According to ML-r²SCAN+rVV10, amorphous phosphorus boron oxynitride (B/(P+B) = 0.18, N/(N+O) = 0.25) (remark: a learned potential made the glass) has a density ρ of 2.55 g/cm³. According to ML-r²SCAN+rVV10, an isolated Ru impurity in Bi in R-3m has a solution energy E_sol (elemental solute reference) of 2.42 eV. According to ML-r²SCAN with HSE06 band edges, GaSb(100) covered by Rh2P (remark: this method failed a lab check) has a barrier height Φ_Bn of 0.41 eV. According to ML-DFT (r2SCAN), the Ga2CaPd(100) surface in P-4m2 has a γ_surf of 0.91 J/m².